Mg₂SiO₄(210) surface [Pnma], from the bulk band edges / ML-DFT (r2SCAN) / ionisation energy 7.52 eV
CrCs₂O₄(010) surface [Pnma], from the bulk band edges / ML-DFT (r2SCAN) / ionisation energy 6.41 eV
C₈H₁₀RaN₂O₇(110) surface [C2/c], from the bulk band edges / ML-r2SCAN+rVV10 / ionisation energy 5.99 eV
YLaLi₂Se₄(001) surface [P2/m], from the bulk band edges / ML-r2SCAN+rVV10 / ionisation energy 4.82 eV
C2H6O2N4 [P21/c], (100) surface, from the bulk band edges / ML-DFT (r2SCAN) / ionisation energy 5.72 eV
BaCaMnS3 [Pnma], (100) surface, from the bulk band edges / ML-hybrid DFT (HSE06) / ionisation energy 5.21 eV
Cr₂SrLi₂O₈(011̄2) surface [R3̄m], from the bulk band edges / ML-DFT (r2SCAN) / ionisation energy 7.77 eV
SrNi2Sc(PO4)3 [Imma], (110) surface, from the bulk band edges / ML-hybrid DFT (HSE06) / ionisation energy 7.90 eV